ML-r2SCAN meta-GGA gives TlTi2(AsO4)3 in Cm (temperature: 300 K) an isotopically pure lattice thermal conductivity of 1.17 W/(m K).

ML-r2SCAN meta-GGA predicts that ZnNpGaS4 in C2/m (temperature: 300 K) has an isotopically pure lattice thermal conductivity of 3.5 W/(m K).

ML-r2SCAN meta-GGA predicts that CsCu2VS4 in Ama2 has a mean lattice thermal conductivity with one isotope of each element at 300 K by the Boltzmann equation in r2SCAN of 1.10 W/(m K).

ML-r²SCAN+U gives Mg4CoNbO8 in P-1 (temperature: 300 K) an isotopically pure lattice thermal conductivity of 10.4 W/(m K).

ML-r²SCAN+rVV10 predicts that K2Li4AsP in Pmm2 (at 300 K) has an isotopically pure lattice thermal conductivity of 2.13 W/(m K).

ML-r²SCAN+rVV10 gives magnesium indium telluride (MgIn2Te4) in I-4 (temperature: 300 K) an isotopically pure lattice thermal conductivity of 3.09 W/(m K).

ML-r²SCAN+U predicts that CaMo2O4 in Fd-3m (at 300 K) has an isotopically pure lattice thermal conductivity of 10.5 W/(m K).

ML-r2SCAN meta-GGA gives SmAuAlO6 in P1 (at 300 K) an isotopically pure lattice thermal conductivity of 6.2 W/(m K).

ML-r2SCAN meta-GGA gives PrTmS3 in P21/m (temperature: 300 K) an isotopically pure lattice thermal conductivity of 3.3 W/(m K).

ML-r2SCAN meta-GGA predicts that LaAgZnAs2 in P21/m has a mean lattice thermal conductivity with one isotope of each element at 300 K by the Boltzmann equation in r2SCAN of 1.54 W/(m K).

ML-r²SCAN+U predicts that La4Mn3V3Ge3O21 in P-1 (at 300 K) has an isotopically pure lattice thermal conductivity of 3.09 W/(m K).

ML-r2SCAN meta-GGA predicts that gadolinium vanadate (GdVO4) in Cmcm has a mean lattice thermal conductivity with one isotope of each element at 300 K by the Boltzmann equation in r2SCAN of 5.3 W/(m K).

ML-r2SCAN meta-GGA predicts that Mg6BeZnTe4O4 in Pca21 has a mean lattice thermal conductivity with one isotope of each element at 300 K by the Boltzmann equation in r2SCAN of 5.7 W/(m K).

ML-r2SCAN meta-GGA predicts that SrAsP in Pm (temperature: 300 K) has an isotopically pure lattice thermal conductivity of 2.90 W/(m K).

ML-r2SCAN meta-GGA predicts that SnMo2O8 in Ibam (temperature: 300 K) has an isotopically pure lattice thermal conductivity of 3.9 W/(m K).

ML-r2SCAN meta-GGA predicts that LaNdCoSnO6 in Cm (temperature: 300) has a mean lattice thermal conductivity with one isotope of each element at 300 K by the Boltzmann equation in r2SCAN of 3.6 W/(m K).